Estimated by a model fitted to DFT

compound	theory	work of separation [J/m²]
Fm-3m Pb(111) on P63/mmc Nb2AlC(10-10)	surrogate r2SCAN+rVV10	1.65